Values estimated by a neural network for materials that may not exist:

With ML-DFT (r2SCAN), we obtain for BeCrGe in P-62m an interband contribution to ε_2 at 1.25 eV of 19.

Calculations on YAg5Al7 in Imm2 with ML-DFT (r2SCAN) yield an interband contribution to ε_2 at 1.25 eV of 34.

With ML-DFT (r2SCAN), we obtain for La2PdAu3Cd4 in P-4m2 an interband contribution to ε_2 at 1.25 eV of 22.

With ML-r2SCAN+rVV10, we obtain for Sb6C5O in C2/m an interband contribution to ε_2 at 1.25 eV of 9.

Calculations on Sn4AsPSeS in R3m with ML-r2SCAN+rVV10 yield an interband contribution to ε_2 at 1.25 eV of 6.

With ML-DFT (r2SCAN), we obtain for Ag2ZnCaSe4 in I-42m an interband contribution to ε_2 at 1.25 eV of 4.6.

With ML-DFT (r2SCAN), we obtain for Y2PaInO in P4/mmm an interband contribution to ε_2 at 1.25 eV of 28.

With ML-DFT (r2SCAN), we obtain for Sc2NiCuAl4 in Amm2 an interband contribution to ε_2 at 1.25 eV of 34.